Output of a DFT surrogate for known or invented materials:

ML-HSE run on silver ferrite in P3m1, trigonal, (11-20) slab, from the bulk band edges finished: ionization potential (IP) = 5.98 eV
ML-HSE run on Cs2CeAc2S6 in C2/m, (20-1) surface, from the bulk band edges finished: ionization potential (IP) = 5.08 eV
ML-r2SCAN+rVV10 run on IrS3Sc in Pnma, orthorhombic, (011) slab, from the bulk band edges finished: ionization potential (IP) = 5.32 eV
ML-r²SCAN run on FLu3O4 in C2/m, monoclinic, (100) slab, from the bulk band edges finished: ionization potential (IP) = 6.22 eV
ML-HSE run on Br12Na3Nb3OSe2 in P2/c, monoclinic, (11-1) slab, from the bulk band edges finished: ionization potential (IP) = 6.87 eV
ML-HSE run on distrontium germanide in Pnma, orthorhombic, (101) slab, from the bulk band edges finished: ionization potential (IP) = 2.84 eV
ML-r2SCAN+rVV10 run on BaPdS4Sn in I4/mcm, tetragonal, (321) slab, from the bulk band edges finished: ionization potential (IP) = 5.68 eV
ML-HSE run on NaGdTe2 in Fd-3m, (210) surface, from the bulk band edges finished: ionization potential (IP) = 5.14 eV
ML-r²SCAN run on B2H8Zn in Fddd, orthorhombic, (001) slab, from the bulk band edges finished: ionization potential (IP) = 7.89 eV
ML-r²SCAN run on K3LiO7P2 in C2221, orthorhombic, (010) slab, from the bulk band edges finished: ionization potential (IP) = 4.87 eV
ML-r²SCAN run on Ca4N2S in Cmcm, orthorhombic, (130) slab, from the bulk band edges finished: ionization potential (IP) = 3.18 eV
ML-HSE run on ordered Hf0.5Ti0.5O2 in P21/c, monoclinic, (10-2) slab, from the bulk band edges finished: ionization potential (IP) = 8.52 eV
ML-r2SCAN+rVV10 run on GdYCu2O2S2 in P4mm, (100) surface, from the bulk band edges finished: ionization potential (IP) = 4.09 eV
ML-r²SCAN run on Ba5AlRu2O11 in Pnma, (021) surface, from the bulk band edges finished: ionization potential (IP) = 3.27 eV
ML-r²SCAN run on Cr2O8PbRb2 in R-3m, rhombohedral, (01-12) slab, from the bulk band edges finished: ionization potential (IP) = 6.36 eV
ML-HSE run on As3H6LiO9Tl2 in Cm, monoclinic, (11-1) slab, from the bulk band edges finished: ionization potential (IP) = 6.90 eV
ML-r²SCAN run on Ba4MgS5 in Immm, orthorhombic, (105) slab, from the bulk band edges finished: ionization potential (IP) = 4.42 eV
ML-HSE run on ordered Cd0.5Zn0.5MnO2 in I-4, tetragonal, (110) slab, from the bulk band edges finished: ionization potential (IP) = 5.64 eV
ML-r²SCAN run on CeNPZn in R-3m, rhombohedral, (0001) slab, from the bulk band edges finished: ionization potential (IP) = 4.79 eV
ML-r²SCAN run on O19S3Sc2Sm2Sn2 in P-1, triclinic, (110) slab, from the bulk band edges (remark: 4f levels left out) finished: ionization potential (IP) = 7.82 eV
ML-r²SCAN run on AsBeNa in P63/mmc, hexagonal, (0001) slab, from the bulk band edges finished: ionization potential (IP) = 1.85 eV
ML-HSE run on CaCo3Ti4O12 in Im-3, (100) surface, from the bulk band edges finished: ionization potential (IP) = 6.37 eV
ML-r²SCAN run on strontium oxide in Fm-3m, cubic, (110) slab, from the bulk band edges finished: ionization potential (IP) = 3.98 eV
ML-HSE run on F5KTe2 in I4/mcm, tetragonal, (001) slab, from the bulk band edges finished: ionization potential (IP) = 5.95 eV